ML estimates for known or invented materials (not simulated directly).

ML-r2SCAN meta-GGA predicts that Y₅Ti in Amm2 has a least unscreened plasma energy over polarisations of 1.6 eV. ML-r2SCAN+rVV10 predicts that SnSc₂Se₄ in Fd3̄m has a Debye temperature of 141 K.